Crystal & Symmetry & Case & Theory & Remark & Result \\
\hline
La$_2$ZnO$_4$ & Cmce, no. 64 & interstitial oxygen (O$_\text{i}$), growth conditions giving the lowest defect formation energy & ML-r²SCAN with HSE06 band edges & further charges may be stable & formation energy with Fermi level in mid gap 0.3 eV \\
BiVSiO6 & P-6c2 & interstitial H & an ML model of the study of a defect (r²SCAN, against HSE06's band edges) & further charges may be stable & defect's formation energy in mid-gap, under the growth that favours it -0.2 eV \\
TlZn$_4$Ag$_2$BS$_8$ & Pmn2$_1$, no. 31 & nickel on the zinc site (Ni$_\text{Zn}$), growth conditions giving the lowest defect formation energy & ML-r²SCAN with HSE06 band edges & further charges may be stable & formation energy with Fermi level in mid gap 0.4 eV \\
Cd$_4$TeSe$_3$ & P-43m, no. 215 & dysprosium on the cadmium site (Dy$_\text{Cd}$), growth conditions giving the lowest defect formation energy & ML-r²SCAN+rVV10 with HSE06 band edges & further charges may be stable & formation energy with Fermi level in mid gap 0.6 eV \\